Machine-learning estimates, not calculations

Compound & Symmetry & System & Functional & Remark & Result \\
\hline
alpha-Ge & - & magnesium at a substitutional site neighboring nitrogen at a substitutional site (Mg_Ge–N_Ge) & ML-HSE06 & - & binding energy (positive if bound) for E_F at the VBM 1.89 eV \\
monoclinic ZnGaInO4 & P2/m & calcium-for-gallium substitution neighboring an yttrium-for-gallium substitution (Ca_Ga–Y_Ga), compositionally ordered alloy & ML-predicted HSE06 & shallow levels aren't counted & (0/1-) acceptor level above the valence band 0.61 eV \\
corundum (Al2O3) & - & tin-for-aluminum substitution neighboring sodium at an interstitial site (Sn_Al–Na_i) & estimated HSE06 & shallow levels aren't counted & (0/2-) transition level below the conduction band 0.57 eV \\
beta-Ga2O3 & - & barium-for-gallium substitution neighboring a germanium-for-gallium substitution (Ba_Ga–Ge_Ga) & estimated HSE06 & - & binding energy (positive if bound) for (Ba_Ga-Ge_Ga)• formed from Ba_Ga× + Ge_Ga• 0.27 eV \\
wurtzite GaN & P63mc & C on Ga's site next to Zr on Ga's site & estimated HSE06 & shallow levels aren't counted & (2+/1+) double donor level above the valence band 2.67 eV \\
baddeleyite (ZrO2) & - & gallium-for-zirconium substitution neighboring manganese at an interstitial site (Ga_Zr–Mn_i) & ML-HSE06 & shallow levels aren't counted & (1-/2-) double acceptor level above the valence band 4.73 eV \\
AlN & P63mc & Fe migration by the interstitial mechanism, wurtzite, charge +1 & surrogate HSE06 & - & migration barrier 1.29 eV \\
monoclinic HfO2 & P21/c & Ta on Hf's site next to interstitial Li & surrogate HSE06 & - & binding energy (positive if bound) for E_F at midgap -0.13 eV \\
zinc-blende GaP & - & nitrogen diffusing interstitially, neutral & estimated r²SCAN & - & migration barrier 1.32 eV \\
diamond cubic Si & - & cobalt at an interstitial site neighboring oxygen at an interstitial site (Co_i–O_i) & estimated HSE06 & - & binding energy (positive if bound) for (Co_i-O_i)× formed from Co_i× + O_i× 0.39 eV \\
4H-SiC & - & arsenic-for-silicon substitution neighboring an indium-for-silicon substitution (As_Si–In_Si) & ML-HSE06 & - & binding energy (positive if bound) for E_F at the CBM 0.42 eV \\
2H-WSe2 & P63/mmc & molybdenum-for-tungsten substitution neighboring a strontium-for-tungsten substitution (Mo_W–Sr_W) & ML-estimated HSE06 & - & binding energy (positive if bound) for (Mo_W-Sr_W)′ formed from Mo_W× + Sr_W′ 0.04 eV \\
monoclinic ZrHfO4 & Pc & scandium-for-hafnium substitution neighboring a silicon-for-zirconium substitution (Sc_Hf–Si_Zr), compositionally ordered alloy & ML-HSE06 & shallow levels aren't counted & (2-/3-) triple acceptor level above the valence band 5.23 eV \\
2H-WS2 & - & yttrium-for-tungsten substitution neighboring the tungsten vacancy (Y_W–V_W) & ML-estimated HSE06 & - & binding energy (positive if bound) for (Y_W-V_W)′′′ formed from Y_W′′ + V_W′ 0.8 eV \\
bixbyite In2O3 & Ia-3 & iodine-for-oxygen substitution neighboring nitrogen at an interstitial site (I_O–N_i) & surrogate HSE06 & - & binding energy (positive if bound) for (I_O-N_i)•• formed from I_O• + N_i• -0.53 eV \\
zinc-blende GaAs & F-43m & zirconium-for-gallium substitution neighboring the arsenic vacancy (Zr_Ga–V_As) & ML-estimated HSE06 & - & binding energy (positive if bound) for (Zr_Ga-V_As)× formed from Zr_Ga• + V_As′ 0.89 eV \\